monoclinic RbCOF$_{3}$ [#5], (0 0 1)-oriented surface
functional: ML-r2SCAN+rVV10
ionization energy: 7.46 eV

CaCl$_{2}$(100) deposited on BaSnO$_{3}$(100)
functional: ML-r2SCAN+rVV10
remark: this method failed a lab check
ideal work of separation: 0.74 J m⁻²

triclinic Na$_{3}$VO$_{4}$ [#1], (0 1 0)-oriented surface
functional: ML-r2SCAN
surface energy per unit area: 0.45 J m⁻²

Na3DyBeO4 [P-4b2]
functional: ML-r2SCAN+rVV10
shear modulus μ: 46.9 GPa

monoclinic ThZn$_{4}$Cu$_{8}$Pt$_{5}$ [#14]
functional: ML-PBEsol
bulk resistivity at room temperature: 15.4 μΩ-cm

F-43m HfPdSn(110) on Pm-3m CsPbCl3(110), fit 2
functional: ML-r2SCAN+rVV10 with HSE06 band edges
VBO (HfPdSn − CsPbCl$_{3}$): 0.74 eV

orthorhombic K$_{2}$SrBr$_{4}$ [#62], (0 0 1)-oriented surface
functional: ML-r2SCAN+rVV10
ionization energy: 6.43 eV

orthorhombic K$_{4}$Rb$_{2}$Cr$_{3}$O$_{12}$ [#63], (0 1 0)-oriented surface, from the bulk band edges
functional: ML-HSE06
ionization energy: 6.43 eV